Estimates, from a fitted model

Columns: ML-estimated melting point [kelvin]; ML-estimated microhardness [gigapascals]
Ca2SrGe2O7 | 1705, 5.2
SCl4 (No. 15) | 261, 0.51
Pb2Eu | 1161, 0.93
AlRhO3 | 1831, 20.1
PtFe2 (P63/mmc) | 1679, 2.92
CeRb3Br6 | 942, 0.59
Ca2NiSi2O7 (P-421m) | 1778, 6.4
Mn2Cl2O11 | 562, 2.85